{"formula": "Br6CaMnTl2", "sg": "R-3, no. 148", "xc": "ML-r2SCAN+U+rVV10", "hole mass [m_e]": 2.55}
{"formula": "La2MgO4", "sg": "Pnma, no. 62", "xc": "ML-r2SCAN meta-GGA", "hole mass [m_e]": 3.4}
{"formula": "C18H17ClO2S", "sg": "Cm, no. 8", "xc": "ML-r2SCAN+rVV10", "hole mass [m_e]": 10.0}
{"formula": "AsCl3Mg", "sg": "P1, no. 1", "xc": "ML-r2SCAN+U", "hole mass [m_e]": 2.86}
{"formula": "F12N2O4S2Tl13", "sg": "P-1, no. 2", "xc": "ML-r2SCAN+rVV10", "hole mass [m_e]": 6.5}
{"formula": "Cl2H12N2O2Si8", "sg": "R3m, no. 160", "xc": "ML-r2SCAN+rVV10", "hole mass [m_e]": 2.10}
{"formula": "PbRaSr2Te4", "sg": "Pmmm, no. 47", "xc": "ML-r2SCAN meta-GGA", "hole mass [m_e]": 0.66}
{"formula": "MgTi3GaGeN7", "sg": "P21212", "xc": "ML-r2SCAN meta-GGA", "hole mass [m_e]": 1.38}
{"formula": "Bi11O36SbSc12", "sg": "P1, no. 1", "xc": "ML-r2SCAN meta-GGA", "hole mass [m_e]": 6.3}
{"formula": "La3O10Re2Sm", "sg": "R-3, no. 148", "xc": "ML-r2SCAN meta-GGA", "hole mass [m_e]": 4.4}
{"formula": "CsH2I2Na", "sg": "C2, no. 5", "xc": "ML-r2SCAN+rVV10", "hole mass [m_e]": 3.22}
{"formula": "Cl2I4PuRb2", "sg": "C2/m, no. 12", "xc": "ML-r2SCAN+rVV10", "hole mass [m_e]": 1.43}
{"formula": "Ca2N6Si2Sr3", "sg": "C2/c, no. 15", "xc": "ML-r2SCAN meta-GGA", "hole mass [m_e]": 1.56}
{"formula": "O9Si3SnSr", "sg": "P-6c2, no. 188", "xc": "ML-r2SCAN meta-GGA", "hole mass [m_e]": 3.16}
{"formula": "Ba2Cu2F12Sc", "sg": "P-1, no. 2", "xc": "ML-r2SCAN+U", "hole mass [m_e]": 16.1}
{"formula": "O3PdTi", "sg": "R-3c, no. 167", "xc": "ML-r2SCAN+U", "hole mass [m_e]": 1.99}
{"formula": "sodium calcium orthophosphate", "sg": "C2/c, no. 15", "xc": "ML-r2SCAN meta-GGA", "hole mass [m_e]": 5.5}
{"formula": "Al2Ba4In2Se3Te8", "sg": "F-43m, no. 216", "xc": "ML-r2SCAN+rVV10", "hole mass [m_e]": 1.38}
{"formula": "Al3Br12Nd", "sg": "P3121, no. 152", "xc": "ML-r2SCAN+rVV10, averaged at 300 K", "mean hole mass [mₑ]": 14.3}
{"formula": "Al2O6SiZn", "sg": "P1, no. 1", "xc": "ML-r2SCAN meta-GGA", "hole mass [m_e]": 3.9}
{"formula": "C16H22TiN4O8", "sg": "P-1, no. 2", "xc": "ML-r2SCAN+rVV10", "hole mass [m_e]": 9.4}
{"formula": "As4Cu9H2O20", "sg": "P-1, no. 2", "xc": "ML-r2SCAN meta-GGA", "hole mass [m_e]": 11.6}
{"formula": "BaS6UZr", "sg": "P-31c, no. 163", "xc": "ML-r2SCAN+rVV10", "hole mass [m_e]": 1.62}
{"formula": "monoclinic praseodymium scandium borate", "xc": "ML-r2SCAN+rVV10, without spin-orbit coupling, averaged at 300 K, over all directions", "mean hole mass [mₑ]": 3.3}
{"formula": "Cu2O36PZn31", "sg": "P-1, no. 2", "xc": "ML-r2SCAN meta-GGA", "hole mass [m_e]": 8.7}
{"formula": "RbPaOBr4", "sg": "P21", "xc": "ML-r2SCAN+rVV10", "hole mass [m_e]": 3.3}
{"formula": "GeO6Pd2", "sg": "Cm, no. 8", "xc": "ML-r2SCAN+rVV10", "hole mass [m_e]": 3.8}
{"formula": "Br2ClMnRb", "sg": "R-3m, no. 166", "xc": "ML-r2SCAN+U+rVV10", "hole mass [m_e]": 2.85}
{"formula": "GdLu2Al5O12", "sg": "P212121", "xc": "ML-r2SCAN+rVV10", "hole mass [m_e]": 10.7}
{"formula": "C5H9NO2", "sg": "I-42d, no. 122", "xc": "ML-r2SCAN+rVV10", "hole mass [m_e]": 6.6}
{"formula": "AuCa24Hf3O32", "sg": "P4/mmm, no. 123", "xc": "ML-r2SCAN+U", "hole mass [m_e]": 7.4}
{"formula": "Al2F2GeO4", "sg": "Pnma, no. 62", "xc": "ML-r2SCAN meta-GGA", "hole mass [m_e]": 2.41}